Machine-learning estimates, not calculations

4H-SiC, vacancy of C next to interstitial Cu by ML-predicted HSE06 (remark: shallow levels aren't counted) => +3/+2 level below the conduction band minimum 2.45 eV
wurtzite AlN, Ta_Al substitution next to a nitrogen interstitial by ML-predicted HSE06 (remark: shallow levels aren't counted) => E_C − ε(+3/+2) 5.45 eV